Approximate values from a learned model for real and hypothetical materials

When gallium tin silicon indium oxide glass (Ga<sub>0.29</sub>Sn<sub>0.27</sub>Si<sub>0.24</sub>In<sub>0.2</sub>O<sub>1.755</sub>) is calculated with ML-r2SCAN+rVV10 (remark: a learned potential made the glass), the elastic modulus is 102 GPa.

We ran ML-r2SCAN+rVV10 on amorphous C79N12Ti7O2 at 3.003 g/cm³ (remark: a learned potential made the glass) and found that its elastic modulus is 530 GPa.

We ran ML-r2SCAN+rVV10 on silicon hafnium aluminum oxide glass (Si<sub>0.81</sub>Hf<sub>0.1</sub>Al<sub>0.09</sub>O<sub>1.955</sub>) (remark: a learned potential made the glass) and found that its elastic modulus is 71 GPa.

We ran ML-r2SCAN+rVV10 on hafnium aluminum yttrium oxide glass (Hf<sub>0.45</sub>Al<sub>0.36</sub>Y<sub>0.19</sub>O<sub>1.725</sub>) (remark: a learned potential made the glass) and found that its elastic modulus is 142 GPa.

When non-crystalline Ca-B-Fe-Zr (20 at.% B, 15 at.% Fe and 3 at.% Zr, balance Ca) is calculated with ML-r²SCAN (remark: a learned potential made the glass; the modulus is about 15% above a fully relaxed glass's), the elastic modulus is 24.8 GPa.

When non-crystalline Ag-Si (33 at.% Si, balance Ag) is calculated with ML-r2SCAN+rVV10 (remark: a learned potential made the glass), the elastic modulus is 64 GPa.

We ran ML-r2SCAN+rVV10 on amorphous Fe59Y41 oxynitride with 31% N (remark: a learned potential made the glass) and found that its elastic modulus is 109 GPa.

When Zr-N-H glass (27 at.% N and 26 at.% H, balance Zr, 2.009 g/cc) is calculated with ML-r2SCAN+rVV10 (remark: a learned potential made the glass), the elastic modulus is 136 GPa.

When amorphous Si74Zr18Mg8 oxide is calculated with ML-r2SCAN+rVV10 (remark: a learned potential made the glass), the elastic modulus is 72 GPa.

We ran ML-r2SCAN+rVV10 on Ca-Se-Ga-Ge glass (26 at.% Se, 11 at.% Ga and 8 at.% Ge, balance Ca) (remark: a learned potential made the glass) and found that its elastic modulus is 36.4 GPa.

We ran ML-r2SCAN+rVV10 on hafnium silicon sodium oxide glass (Hf<sub>0.61</sub>Si<sub>0.27</sub>Na<sub>0.12</sub>O<sub>1.82</sub>) (remark: a learned potential made the glass) and found that its elastic modulus is 107 GPa.

When zirconium hafnium yttrium oxide glass (Zr<sub>0.76</sub>Hf<sub>0.17</sub>Y<sub>0.07</sub>O<sub>1.965</sub>) is calculated with ML-r2SCAN+rVV10 (remark: a learned potential made the glass), the elastic modulus is 140 GPa.

When IGZO glass (In:Zn:Ga = 68:21:11) is calculated with ML-r2SCAN+rVV10 (remark: a learned potential made the glass), the elastic modulus is 107 GPa.

When non-crystalline Si-Y-La-O (cation ratio Si:Y:La = 77:13:10) is calculated with ML-r2SCAN+rVV10 (remark: a learned potential made the glass), the elastic modulus is 70 GPa.

When tellurium tantalum oxide glass (Te<sub>0.51</sub>Ta<sub>0.49</sub>O<sub>2.245</sub>) is calculated with ML-r2SCAN+rVV10 (remark: a learned potential made the glass), the elastic modulus is 65 GPa.

When non-crystalline Co-Hf-B (23 at.% Hf and 20 at.% B, balance Co) is calculated with ML-r²SCAN (remark: a learned potential made the glass; the modulus is about 15% above a fully relaxed glass's), the elastic modulus is 164 GPa.

We ran ML-r2SCAN+rVV10 on Si-N-H-O glass (20 at.% N, 16 at.% H and 7 at.% O, balance Si, 2.280 g/cc) (remark: a learned potential made the glass) and found that its elastic modulus is 105 GPa.

We ran ML-r2SCAN+rVV10 on Ga-Bi-O glass (cation ratio Ga:Bi = 62:38) (remark: a learned potential made the glass) and found that its elastic modulus is 68 GPa.

We ran ML-r2SCAN+rVV10 on niobium tungsten titanium silicon oxide glass (Nb<sub>0.48</sub>W<sub>0.26</sub>Ti<sub>0.2</sub>Si<sub>0.06</sub>O<sub>2.5</sub>) (remark: a learned potential made the glass) and found that its elastic modulus is 55 GPa.

We ran ML-r2SCAN+rVV10 on amorphous Si72Zr25Nb3 oxide (remark: a learned potential made the glass) and found that its elastic modulus is 68 GPa.

When non-crystalline Co-B-Sc (17 at.% B and 17 at.% Sc, balance Co) is calculated with ML-r²SCAN (remark: a learned potential made the glass; the modulus is about 15% above a fully relaxed glass's), the elastic modulus is 139 GPa.

When Te-As-Si glass (44 at.% As and 10 at.% Si, balance Te) is calculated with ML-r2SCAN+rVV10 (remark: a learned potential made the glass), the elastic modulus is 20.1 GPa.

When AlSiON glass (26.7 at.% Al, 14.4 at.% Si, 39.5 at.% O and 19.5 at.% N) is calculated with ML-r2SCAN+rVV10 (remark: a learned potential made the glass), the elastic modulus is 168 GPa.

We ran ML-r2SCAN+rVV10 on Se-Te-Sb glass (18 at.% Te and 8 at.% Sb, balance Se) (remark: a learned potential made the glass) and found that its elastic modulus is 14.9 GPa.